According to ML-r2SCAN+rVV10, a-B2O3-Al2O3-ZrO2 (34.6 mol% Al2O3 and 13.1 mol% ZrO2, balance B2O3) (remark: a learned potential made the glass) has a Young's modulus of 76 GPa.
At the ML-r2SCAN+rVV10 level, a-Al2O3-WO3-HfO2-SiO2 (29 mol% Al2O3, 20.6 mol% HfO2 and 9 mol% SiO2, balance WO3) (remark: a learned potential made the glass) shows a Young's modulus of 77 GPa.
At the ML-r2SCAN+rVV10 level, a-N0.66H0.34 (density 2.023 g/cm³) (remark: a learned potential made the glass) shows a Young's modulus of 96 GPa.
According to ML-r2SCAN+rVV10, a-Ga2O3-SnO2-ZnO-In2O3 (32 mol% ZnO, 18.7 mol% Ga2O3 and 14.7 mol% In2O3, balance SnO2) (remark: a learned potential made the glass) has a Young's modulus of 113 GPa.
At the ML-r2SCAN+rVV10 level, a-Ta2O5-Ga2O3-MgO (21.4 mol% MgO and 18.7 mol% Ga2O3, balance Ta2O5) (remark: a learned potential made the glass) shows a Young's modulus of 94 GPa.
According to ML-r2SCAN+rVV10, a-Si66P26B8 (density 2.176 g/cm³) (remark: a learned potential made the glass) has a Young's modulus of 100 GPa.
According to ML-r2SCAN+rVV10, amorphous Ga43Te57 (remark: a learned potential made the glass) has a Young's modulus of 32.5 GPa.
According to ML-r2SCAN+rVV10, amorphous Hf75Al25 oxynitride with 17% N (remark: a learned potential made the glass) has a Young's modulus of 160 GPa.
At the ML-r2SCAN+rVV10 level, amorphous In45Sr39S16 oxide (remark: a learned potential made the glass) shows a Young's modulus of 64 GPa.
According to ML-r2SCAN+rVV10, a-Al2O3-HfO2-Ta2O5 (30.5 mol% HfO2 and 9.3 mol% Ta2O5, balance Al2O3) (remark: a learned potential made the glass) has a Young's modulus of 152 GPa.
At the ML-r2SCAN+rVV10 level, a-In2O3-TiO2-Ta2O5-B2O3 (34.7 mol% TiO2, 18.2 mol% Ta2O5 and 9.1 mol% B2O3, balance In2O3) (remark: a learned potential made the glass) shows a Young's modulus of 102 GPa.
According to ML-r2SCAN+rVV10, amorphous In36W34Sn15Zn15 oxide (remark: a learned potential made the glass) has a Young's modulus of 77 GPa.
According to ML-r2SCAN+rVV10, amorphous Ge53Sn16P9Te22 (remark: a learned potential made the glass) has a Young's modulus of 48.3 GPa.
According to ML-r2SCAN+rVV10, a-Si0.47H0.47C0.06 (density 1.803 g/cm³) (remark: a learned potential made the glass) has a Young's modulus of 50.8 GPa.
According to ML-r2SCAN+rVV10, a-S62Sn16Te15Ge7 (remark: a learned potential made the glass) has a Young's modulus of 20.0 GPa.
According to ML-r2SCAN+rVV10, amorphous P83H17 at 2.854 g/cm³ (remark: a learned potential made the glass) has a Young's modulus of 137 GPa.
According to ML-r2SCAN+rVV10, amorphous Bi2O3-doped TiO2 (22.7 mol% Bi2O3) (remark: a learned potential made the glass) has a Young's modulus of 87 GPa.
At the ML-DFT-r2SCAN level, amorphous Co62Fe29Ni9 (remark: a learned potential made the glass; the modulus is about 15% above a fully relaxed glass's) shows a Young's modulus of 158 GPa.
At the ML-r2SCAN+rVV10 level, a-ZrO2-Al2O3-TiO2 (22.7 mol% Al2O3 and 11 mol% TiO2, balance ZrO2) (remark: a learned potential made the glass) shows a Young's modulus of 143 GPa.
According to ML-DFT-r2SCAN, a-Si63B26Nb11 (remark: a learned potential made the glass; the modulus is about 15% above a fully relaxed glass's) has a Young's modulus of 119 GPa.
According to ML-DFT-r2SCAN, amorphous Ca67Mo19Y14 alloy (remark: a learned potential made the glass; the modulus is about 15% above a fully relaxed glass's) has a Young's modulus of 21.8 GPa.
At the ML-r2SCAN+rVV10 level, a-Hf0.45Ti0.39Ge0.16O2 (remark: a learned potential made the glass) shows a Young's modulus of 122 GPa.
At the ML-r2SCAN+rVV10 level, amorphous Ge34Sb44Te22 (remark: a learned potential made the glass) shows a Young's modulus of 35.5 GPa.
According to ML-r2SCAN+rVV10, a-SnO2-Ga2O3-ZnO (28.2 mol% ZnO and 17.6 mol% Ga2O3, balance SnO2) (remark: a learned potential made the glass) has a Young's modulus of 121 GPa.
At the ML-r2SCAN+rVV10 level, a-As50S42Sb8 (remark: a learned potential made the glass) shows a Young's modulus of 18.3 GPa.
According to ML-r2SCAN+rVV10, a-SnO2-Al2O3-SiO2 (18.3 mol% Al2O3 and 17.8 mol% SiO2, balance SnO2) (remark: a learned potential made the glass) has a Young's modulus of 127 GPa.
At the ML-r2SCAN+rVV10 level, a-P44In29Ge27 (remark: a learned potential made the glass) shows a Young's modulus of 63 GPa.
According to ML-r2SCAN+rVV10, a-Ta0.65Al0.35OxNy (N/(N+O) = 0.25) (remark: a learned potential made the glass) has a Young's modulus of 132 GPa.
At the ML-r2SCAN+rVV10 level, amorphous CaO/P2O5-doped SiO2 (17.3 mol% CaO and 2 mol% P2O5) (remark: a learned potential made the glass) shows a Young's modulus of 64 GPa.
At the ML-r2SCAN+rVV10 level, amorphous In37Ga31Zn26Zr6 oxide (remark: a learned potential made the glass) shows a Young's modulus of 106 GPa.
According to ML-r2SCAN+rVV10, a-C0.49Si0.32H0.19 (density 2.448 g/cm³) (remark: a learned potential made the glass) has a Young's modulus of 220 GPa.
According to ML-r2SCAN+rVV10, a-Ti0.72Si0.28OxNy (N/(N+O) = 0.5) (remark: a learned potential made the glass) has a Young's modulus of 154 GPa.